Rough figures, taken from calculations and perturbed at random.

Approximate DFT (r2SCAN) puts the Gibbs energy of GB segregation for Ni in Ag at 800 K at -0.35 eV.
Density functional theory with approximate r2SCAN with HSE06 band edges puts the φBn for Sc5Si3 on CdTe(001) (remark: this method failed its lab check) at about 0.35 eV.
We consider the Al0.6875Ga0.3125As–aluminum arsenide heterointerface, coherently strained to (001)-oriented Al0.6875Ga0.3125As, for which the approximate HSE06 with spin–orbit coupling CBO (AlAs − Al0.6875Ga0.3125As) is about -0.41 eV.
The CBO (GaSb − Y2O3) for a gallium antimonide (110) [F-43m]/yttrium oxide (110) [Ia-3] junction, according to approximate r2SCAN+rVV10 with HSE06 band edges, is -2.4 eV.
The short answer is that the approximate DFT (r2SCAN) E_bind (energy cost of separating the pair) for Ga_Si[−] + F_i[−] ⇌ (Ga_Si–F_i)[2−] for Ga on Si's site next to interstitial F in 4H-SiC (P63mc) is -0.15 eV.
For the rigid work of separation for the interface between AlRe and silica (remark: a learned potential made the glass), the approximate DFT (r2SCAN) value is about 0.33 J m⁻².
